Estimated by a model fitted to DFT

{"compound": "LiTaO3", "space_group": "R3c", "system": "vanadium migration by the interstitial mechanism, rhombohedral, charge +2", "method": "ML-predicted r2SCAN", "migration barrier [eV]": 2.14}
{"compound": "rock-salt TiC", "system": "Pd_Ti–V_Ti pair", "method": "ML-r2SCAN", "migration barrier [eV]": 4.73}
{"compound": "Si", "space_group": "Fd-3m", "system": "Mn migration by the interstitial mechanism, diamond-cubic, charge +2", "method": "estimated r2SCAN", "rate-limiting migration barrier [eV]": 0.76}
{"compound": "zinc-blende BAs", "system": "interstitial Ni atoms with charge +1", "method": "surrogate r2SCAN", "hopping barrier for long-range diffusion [eV]": 1.1}
{"compound": "GeO2", "space_group": "P3121", "system": "carbon migration by the interstitial mechanism, α-quartz, charge +4", "method": "ML-predicted HSE06", "migration barrier [eV]": 1.4}
{"compound": "SiC", "space_group": "P63mc", "system": "Cd migration by the vacancy mechanism, 4H, on C's site, paired with a vacancy of C, charge -2", "method": "ML-r2SCAN", "rate-limiting migration barrier [eV]": 4.4}
{"compound": "SnO", "space_group": "P4/nmm", "system": "interstitial Si diffusion, tetragonal, charge +4", "method": "ML-estimated r2SCAN", "migration barrier [eV]": 1.24}
{"compound": "HfO2", "space_group": "Pca21", "system": "diffusing As interstitials [+1], polar orthorhombic", "method": "estimated HSE06", "kinetic barrier to long-range diffusion [eV]": 1.35}
{"compound": "InP", "space_group": "F-43m", "system": "Mo_In-V_In pair [0], zinc-blende", "method": "estimated r2SCAN", "diffusion barrier [eV]": 2.07}
{"compound": "hexagonal La2O3", "system": "P(La) diffusing via V(La) in the -1 charge state", "method": "ML-r2SCAN", "activation energy for migration [eV]": 2.44}
{"compound": "TiN", "space_group": "Fm-3m", "system": "B on the N site paired with a N vacancy, rock-salt", "method": "ML-r2SCAN", "kinetic barrier to long-range diffusion [eV]": 4.11}
{"compound": "AlN", "space_group": "P63mc", "system": "+2 state of the interstitial He atom, wurtzite", "method": "surrogate r2SCAN", "rate-limiting migration barrier [eV]": 1.76}